amorphous Si44Ga36Zr20 oxynitride with 32% N | ML-r2SCAN+rVV10 (remark: a learned potential made the glass) | formation energy E_f: -2.2 eV atom⁻¹
Mg5Cu4Ga (P4/mmm, no. 123) | ML-r2SCAN | ΔE_f: -0.1 eV atom⁻¹
Ta2Cd4B3Rh6 (Cmcm, no. 63) | ML-r2SCAN | Drude plasma energy ħΩ_p: 3.2 eV
Cu2ZnO4 (P2/c) | ML-r2SCAN | shear modulus μ: 38 GPa